A fitted model's guesses for real and hypothetical materials (not calculations):

When CuNiGeO4 [Imma] is calculated with ML-DFT-r2SCAN, the mean lattice thermal conductivity with one isotope of each element at 300 K by the Boltzmann equation in r2SCAN is 20 W/(m K).
When intermetallic PtCr$_{2}$Cs$_{6}$ [P-31m, No. 162] is calculated with ML-DFT-HSE06, the estimated band gap is 0.0 eV.
When Sc$_{8}$P$_{3}$Se$_{4}$(100) [C2/m, No. 12] is calculated with ML-DFT-r2SCAN, the work function is 3.3 eV.
When β-Al1.25In0.25Ga0.5O3/β-Al1.25Ga0.75O3 on β-Ga2O3(001) is calculated with an ML model of a dielectric-dependent hybrid + SOC (remark: this method failed a lab check), the hole barrier from the first layer into the second is 0.0 eV.
We ran ML-r²SCAN, quasi-harmonic to first order on the cesium ruthenium indium hydride CsRuInH$_{6}$ [P312, No. 149] and found that its mean linear thermal expansion at 300 K by r2SCAN is 19 10⁻⁶/K.
When the copper bismuth aluminum selenide CuBiAl$_{4}$Se$_{8}$ [P-1, No. 2] is calculated with ML-DFT-r2SCAN, the electron effective mass is 0.6 electron masses.
When intermetallic Ti$_{6}$InBi [R-3m, No. 166] is calculated with ML-DFT-r2SCAN, the estimated band gap is 0.0 eV.
When a-(SiO$_{2}$)$_{0.516}$(TiO$_{2}$)$_{0.432}$(Na$_{2}$O)$_{0.053}$ is calculated with ML-r²SCAN+rVV10 (remark: a learned potential made the glass), the Young's modulus is 69 GPa.
We ran ML-HSE06 + SOC on In0.1875Ga0.8125As0.0625P0.9375/In0.3125Al0.6875As on GaAs(001) (remark: this method failed a lab check) and found that its hole barrier from the first layer into the second is -0.1 eV.
When amorphous P41Si41Al18 oxide is calculated with ML-r²SCAN+rVV10 (remark: a learned potential made the glass), the formation energy is -2.7 eV/atom.
When RbTi$_{2}$ScO$_{2}$Se$_{2}$ [P4mm, No. 99] is calculated with ML-DFT-r2SCAN (remark: without LO-TO splitting), the highest zone-center phonon is 548 cm⁻¹.
We ran ML-r²SCAN+rVV10 on MgZrSi$_{2}$O$_{7}$ [I4$_{1}$/a, No. 88] and found that its bulk modulus is 184 GPa.
When the calcium nickel manganese oxide Ca$_{30}$NiMnO$_{32}$ [P2$_{1}$/m, No. 11] is calculated with ML-r²SCAN+U, the hole mass is 25 m_e.
When Ba$_{2}$Sb$_{2}$O$_{5}$ [P2$_{1}$/c, No. 14] is calculated with ML-r²SCAN+rVV10 (remark: without LO-TO splitting), the highest zone-center phonon is 678 cm⁻¹.
When the interface of PbGe$_{0.5}$Hf$_{0.5}$O$_{3}$ with Pb$_{0.5}$Sr$_{0.5}$TiO$_{3}$ on PbTiO$_{3}$(001) is calculated with an ML model of a dielectric-dependent hybrid + SOC (remark: this method failed a lab check), the hole barrier from the first layer into the second is -0.3 eV.
When a cubic LuRh$_{2}$ (100)/monoclinic La$_{2}$SiO$_{5}$ (010) Schottky contact, fit 2 is calculated with ML-r²SCAN+rVV10 with HSE06 band edges (remark: this method failed a lab check), the electron barrier is 2.1 eV.
When In0.25Al0.75As0.1875P0.8125/GaAs0.875P0.125 on GaAs(001) is calculated with ML-HSE06 + SOC (remark: this method failed a lab check), the hole barrier from the first layer into the second is -0.7 eV.
When calcium sulphate (CaSO$_{4}$) [P2$_{1}$/c, No. 14] is calculated with ML-DFT-HSE06, the electronic permittivity is 2.6.
We ran ML-r²SCAN with HSE06 band edges on ZnSe (110) with an IrSn$_{2}$ overlayer (remark: this method failed a lab check) and found that its electron barrier is 1.1 eV.
When a selenium vacancy (VSe) in ordered SrTe$_{0.6}$Se$_{0.4}$ [I-4m2, No. 119] is calculated with ML-DFT-HSE06 (remark: further charges may be stable), the transition level above valence band (+1/0) is 2.2 eV.
We ran ML-DFT-r2SCAN on the molybdenum chromium silicide MoCr$_{2}$Si$_{6}$ [C222, No. 21] and found that its static dielectric constant is 57.
When phosphorus on the sulfur site (PS) in germanium(IV) sulfide (GeS$_{2}$) [Ibam, No. 72] is calculated with an ML model of the study of a defect (r²SCAN+rVV10, against HSE06's band edges) (remark: further charges may be stable), the defect's formation energy in mid-gap, under the growth that favours it is 1.4 eV.
We ran ML-r²SCAN+D3 on a-Sb$_{9}$Te$_{57}$Se$_{34}$ (at.%) (remark: a learned potential made the glass) and found that its formation energy is 0.1 eV/atom.
We ran ML-DFT-PBEsol on Ca$_{3}$Cu$_{3}$Si$_{3}$Bi$_{4}$Au$_{2}$ [R3, No. 146] and found that its phonon-limited resistivity at 300 K is 45 μΩ cm.